Surrogate-model predictions

* Ca(111) on Al2O3(100) (β-gallia structure): ML-predicted r²SCAN+rVV10 (remark: this method failed a lab check: a work of adhesion's change between two substrates) W$_{sep}$ 0.45 J/m²
* I4/mcm TlInTe2(110) on Pnma Sr2Sn(001): ML-predicted r²SCAN+rVV10 W$_{sep}$ 1.19 J/m²
* Al(001) on TaN(001) (rock salt structure): ML-predicted r²SCAN+rVV10 (remark: this method has passed no lab check, and failed one on pairs that react) W$_{sep}$ 2.13 J/m²
* Pnnm RuAs2(101) on R-3m CuRhO2(01-12): ML-predicted r²SCAN+rVV10 W$_{sep}$ 2.03 J/m²
* La$_2$BiO$_2$(101)/arsenic telluride (001): ML-predicted r²SCAN+rVV10 (remark: this method failed a lab check: work of separation) W$_{sep}$ 1.18 J/m²
* P4/mmm FePt(001) on P-31m SrSb2O6(10-12): ML-predicted r²SCAN+rVV10 (remark: this method failed a lab check: work of separation) W$_{sep}$ 2.12 J/m²
* iridium oxide (100)/platinum diselenide (0001): ML-predicted r²SCAN+rVV10 W$_{sep}$ 0.69 J/m²
* Pbam Ru5Si3(100) on Fm-3m Pd(100): ML-predicted r²SCAN+rVV10 W$_{sep}$ 4.19 J/m²
* Co$_2$MnAl(100)/silver(111): ML-predicted r²SCAN+rVV10 W$_{sep}$ 2.77 J/m²
* platinum(111)/magnesium diboride (10$\bar{1}$1): ML-predicted r²SCAN+rVV10 W$_{sep}$ 3.9 J/m²
* RbLaO$_2$(10$\bar{1}$4)/La$_3$TaO$_7$(001): ML-predicted r²SCAN+rVV10 W$_{sep}$ 1.31 J/m²
* lead(111)/sodium tantalate (010) stack: ML-predicted r²SCAN+rVV10 (remark: this method failed a lab check: a work of adhesion's change between two substrates) W$_{sep}$ 0.45 J/m²
* lutetium(10$\bar{1}$0)/Gd$_2$BiO$_2$(101): ML-predicted r²SCAN+rVV10 W$_{sep}$ 2.5 J/m²
* NdCd(110)/calcium metaniobate (100): ML-predicted r²SCAN+rVV10 (remark: this method failed a lab check: work of separation) W$_{sep}$ 1.17 J/m²
* pentamolybdenum trisilicide (110)/nickel(111): ML-predicted r²SCAN+rVV10 W$_{sep}$ 4.22 J/m²
* aluminum(100)/chromium tetraboride (101): ML-predicted r²SCAN+rVV10 W$_{sep}$ 2.65 J/m²